ML-DFT-r2SCAN predicts that the (11-2) surface of LiSbO2 (P21/c) has a surface energy of 0.30 J/m².

ML-r2SCAN+rVV10 predicts that Pd(001) bonded to HfO$_{2}$(101) (tetragonal zirconia structure) (remark: this method failed a lab check) has a work of separation of 1.35 J/m².